Estimated by a model fitted to DFT

{"formula": "P3121 AlAsO4(0001) on P-3m1 Ho2O2Se(0001)", "xc": "ML-estimated r2SCAN+rVV10", "work of interfacial separation [J m-2]": 1.51}
{"formula": "ZrSi2-type HfGe₂(021) covered by cubic CoGa(110)", "xc": "ML-estimated r2SCAN+rVV10", "work of interfacial separation [J m-2]": 2.42}
{"formula": "Pnma LaRhO3(100) on Fd-3m ZnAl2O4(110)", "xc": "ML-estimated r2SCAN+rVV10", "work of interfacial separation [J m-2]": 3.26}
{"formula": "orthorhombic Sb₂Se₃(100) covered by AuCu3-type TmIn₃(110)", "xc": "ML-estimated r2SCAN+rVV10", "remark": "this method failed a lab check: work of separation", "work of interfacial separation [J m-2]": 1.25}
{"formula": "hexagonal Tm(101̄0) covered by monoclinic HfTe₃(001)", "xc": "ML-estimated r2SCAN+rVV10", "work of interfacial separation [J m-2]": 2.16}
{"formula": "tetragonal AlGaAs₂(100) [zincblende (110)] covered by fcc Cu(111)", "xc": "ML-estimated r2SCAN+rVV10", "remark": "this method failed a lab check: work of separation", "work of interfacial separation [J m-2]": 1.74}
{"formula": "cubic YPd₃(100) covered by cubic NiAl(111)", "xc": "ML-estimated r2SCAN+rVV10", "work of interfacial separation [J m-2]": 3.88}
{"formula": "Pna21 BeSiN2(010) on Pnma Ca2Sn(100)", "xc": "ML-estimated r2SCAN+rVV10", "work of interfacial separation [J m-2]": 1.64}